Fe2OC [P63/mmc] was studied in ML-r2SCAN, where its ρ × λ (worst axis) equals 55 ×10⁻¹⁶ Ω m².
Sc4Fe3Cu3Ge2 [Pmna] was studied in ML-r2SCAN, where its ρ × λ (worst axis) equals 53 ×10⁻¹⁶ Ω m².
Sc4Ti2Rh [R-3m] was studied in ML-r2SCAN, where its ρ × λ (worst axis) equals 48 ×10⁻¹⁶ Ω m².
Within ML-r2SCAN, BaNb6Sn6 [I4] is found to have a ρ × λ (worst axis) of 45 ×10⁻¹⁶ Ω m².